Estimates for ideal, clean interfaces

P63mc Ru7B3(10-10) on I4/mmm Li2CN2(101) / ML-predicted r2SCAN+rVV10 (remark: this method failed a lab check: work of separation) / separation work: 1.2 J/m2
Ce(001) on N-ended TaN(0001) (tungsten carbide structure) / ML-predicted r2SCAN+rVV10 (remark: this method has passed no lab check, and failed one on pairs that react) / ideal work of separation (W$_{sep}$): 5.66 J/m2
Fm$\bar{3}$m NbN (100)/P4$_2$/mmc PtS (100) / ML-predicted r2SCAN+rVV10 (remark: this method failed a lab check: work of separation) / separation work: 1.79 J/m2
Ni (111) in contact with BaWO$_4$ (101) (scheelite structure) / ML-predicted r2SCAN+rVV10 (remark: this method failed a lab check: a work of adhesion's change between two substrates) / ideal work of separation (W$_{sep}$): 0.69 J/m2
Cmcm V2B3(010) on Pmmn Cu3Ge(100) / ML-predicted r2SCAN+rVV10 / separation work: 3.47 J/m2
P6$_3$/mmc Be (0001)/I4/mmm WSi$_2$ (110) / ML-predicted r2SCAN+rVV10 / separation work: 3.12 J/m2
Pm$\bar{3}$m NdCd (110)/P$\bar{3}$m1 MgBr$_2$ (0001) / ML-predicted r2SCAN+rVV10 (remark: this method failed a lab check: work of separation) / separation work: 0.32 J/m2
La (111) in contact with NaCl (110) (rock salt structure) / ML-predicted r2SCAN+rVV10 (remark: this method failed a lab check: a work of adhesion's change between two substrates) / ideal work of separation (W$_{sep}$): 0.71 J/m2
R$\bar{3}$c LaCuO$_3$ (11$\bar{2}$0)/P2$_1$/c SrNb$_2$O$_6$ (010) / ML-predicted r2SCAN+rVV10 (remark: this method failed a lab check: work of separation) / separation work: 1.94 J/m2
R$\bar{3}$m Sr$_2$NI (0001)/P$\bar{1}$ Bi$_4$O$_7$ (010) / ML-predicted r2SCAN+rVV10 / separation work: 0.2 J/m2
I4/mcm Ir3Si(101) on P4mm PbTiO3(100) / ML-predicted r2SCAN+rVV10 (remark: this method failed a lab check: work of separation) / separation work: 1.79 J/m2
Sr (001) in contact with ZrO$_2$ (100) (polar orthorhombic hafnia structure) / ML-predicted r2SCAN+rVV10 (remark: this method failed a lab check: a work of adhesion's change between two substrates) / ideal work of separation (W$_{sep}$): 1.39 J/m2
P$\bar{3}$m1 Ge$_2$Sb$_2$Te$_5$ (0001)/P6$_3$mc CdSe (0001)A / ML-predicted r2SCAN+rVV10 / separation work: 0.26 J/m2
Pm$\bar{3}$m TbHg (100)/P$\bar{3}$1c Ti$_6$O (0001) / ML-predicted r2SCAN+rVV10 / separation work: 3.25 J/m2
Pm-3m TaIr3(110) on Fm-3m PtIn2(111) / ML-predicted r2SCAN+rVV10 / separation work: 3.5 J/m2
Rh (001) in contact with Na$_2$O (110) (antifluorite structure) / ML-predicted r2SCAN+rVV10 (remark: this method failed a lab check: a work of adhesion's change between two substrates) / ideal work of separation (W$_{sep}$): 1.61 J/m2